Estimated by a model fitted to DFT

Crystal, Space group, Case, Functional, Remark, Result
HfZrO4, Pc, "pair made of a Hf-on-Zr antisite defect and P incorporated on the Zr sublattice, modeled as an ordered alloy", ML-predicted HSE06, -, "association energy ((Hf(Zr)–P(Zr)) (q = -1) from Hf(Zr) (q = 0) + P(Zr) (q = -1), energy released on pairing) 0.16 eV"
diamond cubic Si, Fd-3m, pair made of substitutional Bi and substitutional Na, ML-HSE06, -, "association energy ((Bi(Si)–Na(Si)) (q = -1) from Bi(Si) (q = 0) + Na(Si) (q = -1), energy released on pairing) 1.1 eV"
CuAu-I ordered InGaAs2, P-4m2, "Ag on In's site next to Si on Ga's site, an ordered alloy", surrogate HSE06, -, "association energy ((Ag(In)–Si(Ga)) (q = 0) from Ag(In) (q = -1) + Si(Ga) (q = +1), energy released on pairing) 0.36 eV"
Si2N2O, Cmc21, "Mo(i) diffusion, orthorhombic, q=+3", estimated HSE06, -, migration barrier 1.08 eV
4H-SiC, -, pair made of Al incorporated on the C sublattice and H incorporated on the Si sublattice, ML-estimated HSE06, -, "association energy ((Al(C)–H(Si)) (q = +1) from Al(C) (q = +2) + H(Si) (q = -1), energy released on pairing) 4.03 eV"
alpha-Al2O3, -, pair made of Li incorporated on the Al sublattice and Mn at an interstitial site, ML-estimated HSE06, -, "association energy ((Li(Al)–Mn(i)) (q = +2) from Li(Al) (q = -1) + Mn(i) (q = +3), energy released on pairing) 3.22 eV"
wurtzite GaN, P63mc, S on N's site next to interstitial F, surrogate HSE06, -, "association energy ((S(N)–F(i)) (q = 0) from S(N) (q = +1) + F(i) (q = -1), energy released on pairing) 0.67 eV"
quartz (SiO2), P3221, pair made of C incorporated on the O sublattice and a native O interstitial, ML-predicted HSE06, shallow levels aren't counted, donor level (+/0) above Ev 2.73 eV
cubic BAs, -, pair made of S incorporated on the As sublattice and vanadium at an interstitial site, ML-HSE06, -, "association energy ((S(As)–vanadium(i)) (q = 0) from S(As) (q = +1) + vanadium(i) (q = 0) + e⁻, energy released on pairing) 1.08 eV"
HfSiO4, I41/amd, Cu on Si's site next to a vacancy of Hf, surrogate HSE06, -, "association energy ((Cu(Si)–V(Hf)) (q = -7) from Cu(Si) (q = -3) + V(Hf) (q = -4), energy released on pairing) -2.39 eV"
monoclinic HfO2, P21/c, pair made of Re incorporated on the Hf sublattice and Sr incorporated on the Hf sublattice, estimated HSE06, -, "association energy ((Re(Hf)–Sr(Hf)) (q = -3) from Re(Hf) (q = -1) + Sr(Hf) (q = -2), energy released on pairing) -0.22 eV"
bixbyite In2O3, Ia-3, Ca on In's site next to Se on O's site, ML-estimated HSE06, -, "association energy ((Ca(In)–Se(O)) (q = +1) from Ca(In) (q = -1) + Se(O) (q = +2), energy released on pairing) 1.25 eV"